* ABW-type RbAlSiO4: ML-r2SCAN+rVV10 formation energy -3.04 eV/atom
* MnP2O6 (C2/m), (10-1) surface: ML-r2SCAN+U surface energy 0.53 J/m2
* P63/mmc LaSeF(10-10)/Fm-3m RbCl(100) interface: ML-r2SCAN+rVV10 (remark: this method failed a lab check) work of separation 0.36 J/m²
* TiAlCu3Sn2B2 (Cm): ML-DFT (r2SCAN) predicted band gap 0.00 eV